# ML estimates for known or invented materials (not calculations)

When cubic MgHf$_3$N$_4$ [Pm$\bar{3}$m, No. 221] is calculated with ML-r2SCAN+rVV10, the v$_F$,rms is 10.4 ×10⁵ m/s. When monoclinic Y$_8$Al$_3$Ge$_9$ [C2/m, No. 12] is calculated with ML-r2SCAN, the v$_F$,rms is 4.12 ×10⁵ m/s. When monoclinic Mg$_3$CuGa$_3$ [C2/m, No. 12] is calculated with ML-r2SCAN, the v$_F$,rms is 8.5 ×10⁵ m/s. We ran ML-r2SCAN on rhombohedral Hf$_3$Co$_4$ [R$\bar{3}$, No. 148] and found that its v$_F$,rms is 2.28 ×10⁵ m/s. When Ca3Y4Ag [P4/mmm] is calculated with ML-r2SCAN, the v$_F$,rms is 2.71 ×10⁵ m/s. We ran ML-r2SCAN on monoclinic Y$_3$P$_2$Ge$_2$ [C2/m, No. 12] and found that its v$_F$,rms is 5.09 ×10⁵ m/s. When orthorhombic YTaAgGe [Fmm2, No. 42] is calculated with ML-r2SCAN, the v$_F$,rms is 3.57 ×10⁵ m/s. We ran ML-r2SCAN on rhombohedral Hf$_{12}$NbGa$_3$Ir$_6$ [R$\bar{3}$m, No. 166] and found that its v$_F$,rms is 2.85 ×10⁵ m/s. When orthorhombic Sc$_2$Pd$_2$Si$_3$ [Cmcm, No. 63] is calculated with ML-r2SCAN, the v$_F$,rms is 2.90 ×10⁵ m/s. When LaCo4Si2 [P42/mnm] is calculated with ML-r2SCAN, the v$_F$,rms is 2.59 ×10⁵ m/s. When tetragonal Ni$_2$Ti$_2$Sn$_2$O [I4/mmm, No. 139] is calculated with ML-r2SCAN, the v$_F$,rms is 3.33 ×10⁵ m/s. When tetragonal MgMnGa$_3$ [I4mm, No. 107] is calculated with ML-r2SCAN, the v$_F$,rms is 5.68 ×10⁵ m/s. We ran ML-r2SCAN on GaNi5 [P-62m] and found that its v$_F$,rms is 2.94 ×10⁵ m/s. We ran ML-r2SCAN on orthorhombic TiCoSi [Pnma, No. 62] and found that its v$_F$,rms is 1.83 ×10⁵ m/s. We ran ML-r2SCAN on hexagonal Mg$_2$MnTcAg$_2$Rh$_{18}$ [P$\bar{6}$m2, No. 187] and found that its v$_F$,rms is 2.73 ×10⁵ m/s. When tetragonal MgZn$_8$ [I4/mmm, No. 139] is calculated with ML-r2SCAN, the v$_F$,rms is 13.4 ×10⁵ m/s. We ran ML-r2SCAN on rhombohedral Y$_2$Pt$_4$In$_3$Ge [R3m, No. 160] and found that its v$_F$,rms is 5.97 ×10⁵ m/s. When AgTlF [P3m1] is calculated with ML-r2SCAN, the v$_F$,rms is 8.5 ×10⁵ m/s. We ran ML-r2SCAN on orthorhombic MgCuAs$_2$ [Fmmm, No. 69] and found that its v$_F$,rms is 5.53 ×10⁵ m/s. When orthorhombic GdFe$_2$In [Pmma, No. 51] is calculated with ML-r2SCAN, the v$_F$,rms is 3.74 ×10⁵ m/s. We ran ML-r2SCAN on Ba5PtZn2 [I4/mcm] and found that its v$_F$,rms is 2.32 ×10⁵ m/s. We ran ML-r2SCAN on tetragonal Ti$_6$Mn$_4$PtW$_{13}$ [P$\bar{4}$m2, No. 115] and found that its v$_F$,rms is 2.61 ×10⁵ m/s. We ran ML-r2SCAN on tetragonal ZrCoAgIn [I$\bar{4}$m2, No. 119] and found that its v$_F$,rms is 3.26 ×10⁵ m/s. When trigonal Ag$_6$GaFe$_2$ [P$\bar{3}$m1, No. 164] is calculated with ML-r2SCAN, the v$_F$,rms is 6.38 ×10⁵ m/s.